Machine-learning estimates, not calculations

crystal & system & functional & binding energy of the complex (positive means attraction) for neutral defects [eV] \\
\hline
GaN & iodine–sodium defect pair (I_N–Na_i) & ML-estimated HSE06 hybrid DFT & 0.27 \\